Approximate values from a learned model for real and hypothetical materials (not first-principles results).

Task: estimate the ML-r2SCAN+rVV10 with HSE06 band edges result for Sb(0001) on LaOBr(001) (matlockite structure).
Answer: n-type SBH 1.75 eV